triclinic C4H5N3S (space group P-1) / ML-r2SCAN+rVV10 / hole mass: 5.8 m_e
Cs7Gd2Ag5Pt3Cl30 (space group P1) / ML-r2SCAN+rVV10 / hole mass: 2.56 m_e
rhombohedral TlGd2FrSe4 (space group R-3m) / ML-r2SCAN+rVV10 / hole mass: 0.58 m_e
ZnGeAsP (space group Cc) / ML-DFT (r2SCAN) / hole mass: 0.33 m_e
rhombohedral ReSrCa2O6 (space group R-3) / ML-DFT (r2SCAN) / hole mass: 5.1 m_e
NaBaMgSiN3 (space group P21) / ML-DFT (r2SCAN) / hole mass: 2.05 m_e
rhombohedral ZnK4P2 (space group R-3m) / ML-HSE06 with spin-orbit coupling where it matters, averaged at 300 K, over all directions / mean hole mass in HSE06: 3.7 mₑ
tetragonal Ba8As5Br (space group I-4) / ML-HSE06 with spin-orbit coupling where it matters, averaged at 300 K, over all directions / mean hole mass in HSE06: 0.82 mₑ
trigonal PuCaRbCl6 (space group P-31c) / ML-r2SCAN+U+rVV10 / hole mass: 45 m_e
monoclinic Th2SrSe5 (space group P21/c) / ML-r2SCAN+rVV10 / hole mass: 0.81 m_e
orthorhombic CaCs3I5 (space group Pnma) / ML-r2SCAN+rVV10 / hole mass: 4.1 m_e
tetragonal ScSr2O3H (space group P4/nmm) / ML-DFT (r2SCAN) / hole mass: 2.26 m_e
trigonal GaCsSbH (space group P3m1) / ML-r2SCAN+rVV10 / hole mass: 0.43 m_e
triclinic C16H12AgClSr2O4S (space group P-1) / ML-r2SCAN+rVV10 / hole mass: 8.2 m_e
orthorhombic TiLiF4 (space group Cmmm) / ML-r2SCAN+U / hole mass: 15.7 m_e
Na2LiTaNb2O6 (space group P-6m2) / ML-DFT (r2SCAN) / hole mass: 0.80 m_e
monoclinic Mg2Al2SnSi6O18(OH)2·2H2O (space group P21/c) / ML-DFT (r2SCAN) / hole mass: 8.4 m_e
triclinic C8H7ClO4S (space group P-1) / ML-r2SCAN+rVV10 / hole mass: 6.8 m_e
trigonal Cu2PbSiS4 (space group P3221) / ML-DFT (r2SCAN) / hole mass: 1.46 m_e
VAsO4F (space group Pmmn) / ML-r2SCAN+U / hole mass: 14.6 m_e
triclinic TaMgPXe3F18 (space group P1) / ML-r2SCAN+rVV10 / hole mass: 21.5 m_e
triclinic C26H36ScN4P2 (space group P-1) / ML-r2SCAN+rVV10 / hole mass: 12.2 m_e
eulytine (bismuth orthosilicate) / ML-r2SCAN+rVV10, averaged at 300 K / mean hole mass: 1.92 mₑ
monoclinic CrV2As3O12 (space group C2/c) / ML-r2SCAN+U / hole mass: 12.4 m_e
monoclinic PbSrS2 (space group C2/c) / ML-HSE06 with spin-orbit coupling where it matters, averaged at 300 K, over all directions / mean hole mass in HSE06: 0.33 mₑ
orthorhombic HfCs2Se3 (space group Cmcm) / ML-r2SCAN+rVV10 / hole mass: 0.72 m_e
monoclinic neodymium disulfide (NdS2) (space group P21/c) / ML-DFT (r2SCAN) / hole mass: 0.48 m_e
BeTi4(PO4)6 (space group R-3) / ML-DFT (r2SCAN) / hole mass: 7.8 m_e
monoclinic TcSrO4I (space group C2/m) / ML-HSE06 with spin-orbit coupling where it matters, averaged at 300 K, over all directions / mean hole mass in HSE06: 1.62 mₑ
Sr3Al2O6 (space group P21) / ML-r2SCAN+rVV10, averaged at 300 K / mean hole mass: 7.9 mₑ
orthorhombic Pd4Cu2Tl2CsF15 (space group Pna21) / ML-DFT (r2SCAN) / hole mass: 8.8 m_e
triclinic ScSeS3F (space group P-1) / ML-DFT (r2SCAN) / hole mass: 1.33 m_e